Mo3Y2BaK2O14 (P1) by ML-r²SCAN (remark: without LO-TO splitting) => highest Γ-point phonon frequency 921 cm^-1
HfK2O3 (Cmcm) by ML-HSE06 (remark: without LO-TO splitting) => highest Γ-point phonon frequency 763 cm^-1
Bi2Sn2Ca (R-3m) by ML-r²SCAN (remark: without LO-TO splitting) => highest Γ-point phonon frequency 167 cm^-1
MnKO2 (P21/m) by ML-r2SCAN+U (remark: without LO-TO splitting) => highest Γ-point phonon frequency 640 cm^-1
AgTi(CO3)(OH)2 (Imma) by ML-r²SCAN (remark: without LO-TO splitting) => highest Γ-point phonon frequency 3664 cm^-1
Si2MoPd2WO12 (P212121) by ML-r2SCAN+U (remark: without LO-TO splitting) => highest Γ-point phonon frequency 1120 cm^-1
In2TlCdS4 (I-42m) by ML-r2SCAN+rVV10 (remark: without LO-TO splitting) => highest Γ-point phonon frequency 292 cm^-1
Ti2Nd2O5S2 (P2) by ML-r²SCAN (remark: without LO-TO splitting) => highest Γ-point phonon frequency 845 cm^-1
IrZrFeO6 (P-31c) by ML-r2SCAN+U (remark: without LO-TO splitting) => highest Γ-point phonon frequency 707 cm^-1
Fe3MnF10 (P1) by ML-PBEsol+U (remark: without LO-TO splitting) => highest Γ-point phonon frequency 576 cm^-1
Ga6Fe6La (Immm) by ML-r²SCAN (remark: without LO-TO splitting) => highest Γ-point phonon frequency 279 cm^-1
HoNaF4 (C2/m) by ML-r2SCAN+U (remark: without LO-TO splitting) => highest Γ-point phonon frequency 479 cm^-1
YbPd (Pm-3m) by ML-r²SCAN (remark: without LO-TO splitting) => highest Γ-point phonon frequency 127 cm^-1
IrHg2Ni4CaO12 (C2/c) by ML-r2SCAN+U (remark: without LO-TO splitting) => highest Γ-point phonon frequency 667 cm^-1
Na2CuTaSe4 (P-42m) by ML-r²SCAN (remark: without LO-TO splitting) => highest Γ-point phonon frequency 285 cm^-1
TaGaO4 (P2/c) by ML-HSE06 (remark: without LO-TO splitting) => highest Γ-point phonon frequency 855 cm^-1